Machine-learning estimates, not calculations

* fluorite-type PrH2(110)/tetragonal Y2BiO2(101) junction: ML-r²SCAN+rVV10 work per unit area to separate the interface into two free surfaces 1.18 J/m²
* orthorhombic PtGe(101)/cubic MgAg(100) junction: ML-r²SCAN+rVV10 work per unit area to separate the interface into two free surfaces 2.6 J/m²